Properties predicted by machine learning for known or invented materials (not simulated directly).

Calculations on a neutral O vacancy in Li2MnTeO6 (space group P-31c) (O-rich) with ML-r²SCAN+rVV10 yield an E_f of 3.04 eV.
With ML-DFT (r2SCAN), we obtain for the (100) surface of Ca4Mg4Fe3H22 (space group P-43m) (from the bulk band edges) an ionisation energy of 4.46 eV.